Machine-learning estimates, not calculations

Im-3m Li(100)/Pm-3m YPt3(110) interface; ML-r2SCAN+rVV10; work of separation: 3.51 J/m²
I4/mmm TiAl3(101) on P212121 BaSiO3(001); ML-r2SCAN+rVV10 (remark: this method failed a lab check: work of separation); work of separation: 1.31 J/m²
Pm-3m NdCd(111)/R-3c Zr3O(0001) interface; ML-r2SCAN+rVV10; work of separation: 2.89 J/m²
P6/mmm BaAg5(11-21)/Pbcm TlF(100) interface; ML-r2SCAN+rVV10 (remark: this method failed a lab check: work of separation); work of separation: 0.64 J/m²
P21/c Co2Al9(001)/Pm-3m VRh3(100) interface; ML-r2SCAN+rVV10; work of separation: 6 J/m²
Fm-3m CdO(100)/Cmce KO(110) interface; ML-r2SCAN+rVV10; work of separation: 0.66 J/m²
CaZrO3(001) (orthorhombic perovskite structure)/RuAl(110) interface; ML-r2SCAN+rVV10 (remark: this method failed a lab check: a work of adhesion's change between two substrates); work of separation: 1.49 J/m²
Pm-3m TmTl(100)/R-3m PtCoO2(01-12) interface; ML-r2SCAN+rVV10; work of separation: 4.03 J/m²
Pm-3m PrHg(100)/P6/mmm TaB2(10-11) interface; ML-r2SCAN+rVV10; work of separation: 2.69 J/m²
P6422 TaSi2(10-10) on Fm-3m YH2(111); ML-r2SCAN+rVV10; work of separation: 2.09 J/m²
HfGeO4(001) (scheelite structure)/NiAl(110) interface; ML-r2SCAN+rVV10 (remark: this method failed a lab check: a work of adhesion's change between two substrates); work of separation: 1.24 J/m²
Fm-3m TaN(100) on I41/amd TbVO4(110); ML-r2SCAN+rVV10 (remark: this method failed a lab check: work of separation); work of separation: 1.62 J/m²
P42/mnm SnO2(100)/Pnma LaScO3(001) interface; ML-r2SCAN+rVV10; work of separation: 2.85 J/m²
Pm-3m YbIn(111)/Fm-3m ZrO2(111) interface; ML-r2SCAN+rVV10 (remark: this method failed a lab check: work of separation); work of separation: 1.11 J/m²
6H SiC(10-10)/Pmn21 Cu2MgSiS4(010) interface; ML-r2SCAN+rVV10; work of separation: 1.53 J/m²
I41md TaP(103) on Fm-3m CaF2(111); ML-r2SCAN+rVV10 (remark: this method failed a lab check: work of separation); work of separation: 0.55 J/m²
P63/mmc Pt2Si3(0001)/Pm-3m LaCd(100) interface; ML-r2SCAN+rVV10; work of separation: 3.21 J/m²
I4/m Zr5Te4(100) on Fm-3m ScS(100); ML-r2SCAN+rVV10; work of separation: 0.49 J/m²
P63mc ZnO(11-20)/Pbca HfO2(011) interface; ML-r2SCAN+rVV10; work of separation: 1.58 J/m²
I4/mmm In(101)/Pnma IrGe(001) interface; ML-r2SCAN+rVV10; work of separation: 1.89 J/m²
P-3m1 SiTe2(01-11)/R-3m Sb(0001) interface; ML-r2SCAN+rVV10; work of separation: 0.25 J/m²
Pm-3m RuAl(110)/P-3m1 Hf2N2S(01-11) interface; ML-r2SCAN+rVV10 (remark: this method failed a lab check: work of separation); work of separation: 2.19 J/m²
Nb(110) on CaMoO4(112) (scheelite structure); ML-r2SCAN+rVV10 (remark: this method failed a lab check: a work of adhesion's change between two substrates); work of separation: 2.02 J/m²
Fm-3m Fe3Si(111) on P-6m2 WC(10-10); ML-r2SCAN+rVV10; work of separation: 4.77 J/m²
Fm-3m PrH2(110)/P63mc PbI2(0001) [4H polytype] interface; ML-r2SCAN+rVV10 (remark: this method failed a lab check: work of separation); work of separation: 0.51 J/m²
C2/m BiSe2(10-1)/Fm-3m PbSe(100) interface; ML-r2SCAN+rVV10; work of separation: 0.51 J/m²
R3m NiS(02-21)/P-3m1 SrMg2N2(10-11) interface; ML-r2SCAN+rVV10 (remark: this method failed a lab check: work of separation); work of separation: 1.09 J/m²
Pnma Pt3Ge2(100) on I4/mcm Mo5Si3(110); ML-r2SCAN+rVV10; work of separation: 4.11 J/m²
Pm-3m FeNi3(111) on Fm-3m VN(100); ML-r2SCAN+rVV10; work of separation: 2.71 J/m²
Fm-3m Pd(111)/I4/mcm Hf2Ge(112) interface; ML-r2SCAN+rVV10; work of separation: 4.63 J/m²
R-3m RbTbSe2(10-14)/Pn-3m Cu2O(110) interface; ML-r2SCAN+rVV10; work of separation: 1.15 J/m²
I41/amd Sn(110) on P63mc InN(10-10); ML-r2SCAN+rVV10 (remark: this method failed a lab check: work of separation); work of separation: 1.58 J/m²